Crystal	Space group	System	Method	Result
MnGaAlTe3Se	P1	-	ML-r2SCAN+rVV10 and r2SCAN	largest thickness coupling k2 0.21 %
Sn4NiCu	P6222	-	ML-DFT (r2SCAN)	colour CIELAB (L*) 88.2
CuTe(001)/YCuO2(11-22) interface, coincidence cell 3	-	-	ML-r2SCAN+rVV10	interface dipole 0.45 eV
AgAlS2	Pna21	neutral S vacancy, S-rich	ML-DFT (r2SCAN)	unrelaxed formation energy 4.33 eV
Lu2As2O7	C2/c	-	ML-r2SCAN+U shifted to the HSE06 gap	birefringence at 589 nm 0.065
BaAg2GeTe4	I222	-	ML-r2SCAN+rVV10	volume 32.2 Å³ per atom
Y3Rh2IrIn3	P-62m	-	ML-DFT (r2SCAN)	plasmonic quality −ε1/ε2 at 633 nm 0.08
Mg(N3)F	P21/m	-	ML-DFT (r2SCAN)	hydrostatic bulk modulus 42 GPa
Ca3Hf6Th2TaN7	C2/m	-	ML-DFT (r2SCAN)	density 10.1 g/cm³
Hg3CdBr8	R-3m	-	ML-r2SCAN+rVV10 shifted to the HSE06 gap	refractive index at 589 nm 2.20
RbNdS2O8	P4/nnc	-	ML-DFT (r2SCAN)	elastic constant (C66) 23.9 GPa
Os(0001)/IrO2(101)	-	-	ML-r2SCAN+rVV10	spacing 1.71 Å
KF(100)/monoclinic Al2O3(100) interface	-	-	ML-r2SCAN+rVV10	interface dipole -2.28 eV
Li4LuSbO6	C2	-	ML-hybrid DFT (HSE06)	estimated band gap with spin-orbit coupling 5.25 eV
C12H17B3O2S	Pc	-	ML-r2SCAN+rVV10	cohesive energy 4.85 eV/atom
O3BaB	Pmc21	-	ML-DFT (r2SCAN)	cohesive energy with spin-orbit coupling 6.05 eV/atom